Q: What does ML-r²SCAN give for a HfPt3/InP(100) stack?
A: The interface energy is 1.02 J/m².